Q: What does ML-r²SCAN on a learned potential's paths give for P migration by the interstitial mechanism in ZrPtP (Pnma) (path: the easiest)?
A: The migration energy barrier is 0.9 eV.

Task: estimate the ML-r²SCAN on a learned potential's paths result for Hf migration by the vacancy mechanism in Hf2Si (I4/mcm) (path: the easiest).
Answer: migration energy barrier 2.2 eV

Q: What does ML-HSE06 on a learned potential's paths give for selenium interstitial migration in Be$_{4}$TeSe$_{3}$ (P$\bar{4}$3m) (ion charge: 2, path: the easiest)?
A: The migration energy barrier is 0.4 eV.

Q: What does ML-r²SCAN+U on a learned potential's paths give for lithium interstitial migration in LiSbSi$_{2}$O$_{6}$ (C2/c) (ion charge: 1, path: the easiest)?
A: The migration energy barrier is 0.7 eV.

Task: estimate the ML-HSE06 on a learned potential's paths result for Sb migration by the vacancy mechanism in AsSbO4 (Pnna) (charge: 3, path: the easiest).
Answer: migration energy barrier 1.5 eV

Q: What does ML-r²SCAN on a learned potential's paths give for gold interstitial migration in YbAu$_{2}$In$_{4}$ (P2$_{1}$/m) (path: the easiest)?
A: The migration energy barrier is 0.5 eV.

Task: estimate the ML-r²SCAN on a learned potential's paths result for vacancy-mediated arsenic self-diffusion in NbAs$_{4}$ (P$\bar{1}$) (path: the easiest).
Answer: migration energy barrier 0.6 eV

Q: What does ML-r²SCAN on a learned potential's paths give for potassium interstitial migration in K$_{2}$MnZr$_{2}$S$_{6}$ (P$\bar{1}$) (ion charge: 2, path: the easiest)?
A: The migration energy barrier is 0.5 eV.

Q: What does ML-HSE06 on a learned potential's paths give for Ga migration by the interstitial mechanism in ZnScGaS4 (I-4) (charge: 1, path: the easiest)?
A: The migration energy barrier is 0.9 eV.

Task: estimate the ML-r²SCAN+U on a learned potential's paths result for Sb migration by the interstitial mechanism in KSbO3 (Pm-3m) (charge: 2, path: the easiest).
Answer: migration energy barrier 1.1 eV

Q: What does ML-r²SCAN on a learned potential's paths give for nickel interstitial migration in Th$_{6}$SiTc$_{2}$Ni$_{5}$ (P1) (path: the easiest)?
A: The migration energy barrier is 0.7 eV.

Q: What does ML-r²SCAN on a learned potential's paths give for vacancy-mediated boron self-diffusion in Zr$_{5}$B$_{4}$ (Pmmm) (path: the easiest)?
A: The migration energy barrier is 1.9 eV.

Task: estimate the ML-r²SCAN on a learned potential's paths result for Zn migration by the interstitial mechanism in Zr6Pt7Zn16 (Fm-3m) (path: the easiest).
Answer: migration energy barrier 1.0 eV

Task: estimate the ML-r²SCAN on a learned potential's paths result for vacancy-mediated nitrogen self-diffusion in C$_{20}$H$_{15}$BrN$_{2}$OS (P$\bar{1}$) (ion charge: 2, path: the easiest).
Answer: migration energy barrier 1.1 eV

Task: estimate the ML-HSE06 on a learned potential's paths result for phosphorus interstitial migration in Ga$_{2}$AlP$_{3}$ (I$\bar{4}$m2) (path: the easiest).
Answer: migration energy barrier 1.0 eV

Task: estimate the ML-r²SCAN+rVV10 on a learned potential's paths result for barium interstitial migration in BaYCuTeSe$_{2}$ (Cmcm) (ion charge: 1, path: the easiest).
Answer: migration energy barrier 0.9 eV

Task: estimate the ML-r²SCAN on a learned potential's paths result for nitrogen interstitial migration in Mg$_{6}$Ti$_{8}$N$_{7}$ (P$\bar{3}$1m) (path: the easiest).
Answer: migration energy barrier 1.7 eV

Q: What does ML-r²SCAN+U on a learned potential's paths give for O migration by the vacancy mechanism in TiO2 (P42/mnm) (path: the easiest)?
A: The migration energy barrier is 1.1 eV.

Task: estimate the ML-r²SCAN on a learned potential's paths result for carbon interstitial migration in Al$_{2}$C (P$\bar{3}$m1) (path: the easiest).
Answer: migration energy barrier 1.2 eV

Q: What does ML-HSE06 on a learned potential's paths give for Al migration by the interstitial mechanism in GaAlP2 (I-42d) (charge: 3, path: the easiest)?
A: The migration energy barrier is 1.3 eV.

Q: What does ML-r²SCAN on a learned potential's paths give for Gd migration by the vacancy mechanism in GdNbO4 (C2221) (charge: 3, path: the easiest)?
A: The migration energy barrier is 2.8 eV.

Task: estimate the ML-r²SCAN on a learned potential's paths result for Si migration by the vacancy mechanism in V2Si6P12W (P63/mmc) (path: the easiest).
Answer: migration energy barrier 1.5 eV

Q: What does ML-HSE06 on a learned potential's paths give for vacancy-mediated sulfur self-diffusion in RaZrWS$_{6}$ (P$\bar{3}$1c) (ion charge: -2, path: the easiest)?
A: The migration energy barrier is 0.9 eV.

Task: estimate the ML-HSE06 on a learned potential's paths result for sulfur interstitial migration in K$_{2}$PtS$_{15}$ (Cc) (ion charge: 2, path: the easiest).
Answer: migration energy barrier 0.6 eV